Surrogate-model predictions

## film of tetragonal MoO2(100) on Sr2Sn(100)
ML-predicted r2SCAN+rVV10 results
remark: this method failed a lab check: work of separation
ideal work of separation (W_sep): 1.6 J m-2

## film of Pd(110) on RbSmO2(10-14)
ML-predicted r2SCAN+rVV10 results
remark: this method failed a lab check: work of separation
ideal work of separation (W_sep): 1.5 J m-2

## film of YPt3(111) on RuP2(001)
ML-predicted r2SCAN+rVV10 results
remark: this method failed a lab check: work of separation
ideal work of separation (W_sep): 3.3 J m-2

## film of Al(100) on Cu3Sn(100)
ML-predicted r2SCAN+rVV10 results
ideal work of separation (W_sep): 2.1 J m-2

## I4/mcm Hf2Ge(101) on Pm-3m RuAl(100)
ML-predicted r2SCAN+rVV10 results
ideal work of separation (W_sep): 5.2 J m-2

## film of PtCoO2(11-20) on MgBr2(0001)
ML-predicted r2SCAN+rVV10 results
remark: this method failed a lab check: work of separation
ideal work of separation (W_sep): 0.4 J m-2

## film of TiAl3(101) on SrNb2O6(011)
ML-predicted r2SCAN+rVV10 results
remark: this method failed a lab check: work of separation
ideal work of separation (W_sep): 1.2 J m-2

## Fm-3m La(100) on I4/mcm Ta2B(001)
ML-predicted r2SCAN+rVV10 results
ideal work of separation (W_sep): 3 J m-2

## Fd-3m NdPt2(111) on Im-3m Ta(100)
ML-predicted r2SCAN+rVV10 results
ideal work of separation (W_sep): 4 J m-2

## film of PrPt2(110) on ScPt3(100)
ML-predicted r2SCAN+rVV10 results
ideal work of separation (W_sep): 3.7 J m-2

## Fddd Sc2S3(001) on Fm-3m Cs2GeF6(110)
ML-predicted r2SCAN+rVV10 results
ideal work of separation (W_sep): 0.4 J m-2

## TiN(001)/orthorhombic perovskite-type YAlO3(010)
ML-predicted r2SCAN+rVV10 results
remark: this method failed a lab check: a work of adhesion's change between two substrates
separation work: 2 J m-2